formula  space group  functional  Drude plasma energy ħΩ_p [eV]
Ba2HfMn4Ge3  P-43m  ML-DFT-r2SCAN  1.46
TiTaRu  Imma  ML-DFT-r2SCAN  4.26
Pt4InC2Sb  P-6m2  ML-DFT-r2SCAN  4.80
La5AsS4  P-3m1  ML-r2SCAN+rVV10  4.35